Ba3Ga2SnO8 (#164) by ML-DFT (r2SCAN) -> stiffness coefficient c44 45.1 GPa
NiPd2AsP (#107) by ML-DFT (r2SCAN) -> stiffness coefficient c44 34.5 GPa
Ti3Ta3C5 (#8) by ML-DFT (r2SCAN) -> stiffness coefficient c44 171.5 GPa
AlTi15N16 (#229) by ML-DFT (r2SCAN) -> stiffness coefficient c44 188.1 GPa
TiPtPdIr (#47) by ML-DFT (r2SCAN) -> stiffness coefficient c44 157.0 GPa
Ba2AlSbO5 (#62) by ML-r2SCAN+rVV10 -> stiffness coefficient c44 33.9 GPa
Y4InS3 (Pm-3m) by ML-DFT (r2SCAN) -> stiffness coefficient c44 33.5 GPa
Sm5Sn2Bi2 (#64) by ML-DFT (r2SCAN) -> stiffness coefficient c44 26.7 GPa
Cd3FeCu8Se12 (#139) by ML-r2SCAN+rVV10 -> stiffness coefficient c44 20.3 GPa
NaBiF4 (#88) by ML-DFT (r2SCAN) -> stiffness coefficient c44 24.5 GPa
NdAgSn (#186) by ML-DFT (r2SCAN) -> stiffness coefficient c44 51.2 GPa
Ni2CoFe3(AsO4)6 (R3) by ML-r2SCAN+U -> stiffness coefficient c44 47.1 GPa
CrTiO2 (#13) by ML-r2SCAN+U -> stiffness coefficient c44 97.4 GPa
Sr2SnTe4 (#40) by ML-r2SCAN+rVV10 -> stiffness coefficient c44 14.9 GPa
KPb3RuO6 (#167) by ML-DFT (r2SCAN) -> stiffness coefficient c44 24.6 GPa
Sr2CaS3 (#164) by ML-r2SCAN+rVV10 -> stiffness coefficient c44 45.7 GPa